(105) W₂IrBe₂ surface (I4/mmm) by ML-r2SCAN => surface energy per unit area 2.94 J/m^2
Cs2PdSi5Se12 (I4/mcm), (110) surface by ML-r2SCAN => surface energy per unit area 0.07 J/m^2
(001) La₂HfN₃ surface (Immm) by ML-r2SCAN => surface energy per unit area 0.91 J/m^2
(011̄8) LaZr₃N₄ surface (R3̄m) by ML-r2SCAN => surface energy per unit area 1.29 J/m^2
(101̄2) Y₅Pb₃H surface (P6₃/mcm) by ML-r2SCAN => surface energy per unit area 1.03 J/m^2
(001) NaGdMgMoO₆ surface (Pc) by ML-r2SCAN => surface energy per unit area 1.15 J/m^2
TcZnSn4 (I4/mcm), (112) surface by ML-r2SCAN => surface energy per unit area 0.83 J/m^2
(100) LiHf₃N₄ surface (Pmma) by ML-r2SCAN => surface energy per unit area 1.47 J/m^2
(001) Fr₄As₉Se₉ surface (P1̄) by ML-r2SCAN => surface energy per unit area 0.10 J/m^2
(101̄1) K₆PdI₄ surface (R3̄c) by ML-r2SCAN+rVV10 => surface energy per unit area 0.23 J/m^2
(010) GeIr₃C₄ surface (Pmc2₁) by ML-r2SCAN => surface energy per unit area 1.81 J/m^2
(001) Ba₃Sc₂O₆ surface (I4/mmm) by ML-r2SCAN => surface energy per unit area 0.62 J/m^2